README: all listed values are machine-learned estimates of what the stated method would give and should not be cited as calculations or measurements. Some random noise has been added.

For the defect in α-Ge made by adding the Cu_i defect to a vacancy with two Al on neighbouring lattice sites, ML-hybrid DFT (HSE06) gives the interstitial trapping energy (energy before capture minus energy after, neutral charge states throughout) as 2.4 eV.
Property: segregation energy (final minus initial energy as the dopant leaves the semiconductor interior for the best interface site); system: substitutional sulfur placed at the Li-on-Ge (110) interface (remark: an idealized interface); ML-DFT (r2SCAN) value: -3.5 eV.
The entry for the (S_O + Y_Hf) complex in hafnium zirconate (Pc, #7, ordered alloy structure) records the ML-hybrid DFT (HSE06) binding energy (positive if they attract) (between neutral defects) as about 1.0 eV.
Evaluating the binding energy Eb for neutral defects (energy cost of separating the pair) for H on S's site next to interstitial Ti in 2H-WS2 (P63/mmc) with ML-hybrid DFT (HSE06) gives 2.15 eV.
Result for the H-O pair (H(As)–Oᵢ) in zinc blende AlAs (F-43m), ML-hybrid DFT (HSE06) level, binding energy (positive if they attract) (between neutral defects): 3.3 eV.
For diamond-cubic Ge (Fd-3m) containing an interstitial titanium atom attached to a dopant-vacancy complex of composition GaV (remark: all defects neutral), the interstitial trapping energy expected from ML-hybrid DFT (HSE06) is 2.7 eV.
ML-DFT (r2SCAN) relaxed work of adhesion for InTaO4 (010) coated with Pt3Sn (111), with 10.0 silicon atoms per square nanometre at the boundary (remark: not checked against measurements): 1.22 J/m2.
ML-r²SCAN+rVV10 predicts the relaxed adhesion energy (work per area to split the interface, minimized over which surface keeps the impurity) for TiN (001)/HfC (001) with 9.3e14 chlorine atoms per square centimetre between film and substrate (remark: this method has passed no lab check, and failed one on pairs that react) to be 1.2 J/m2.
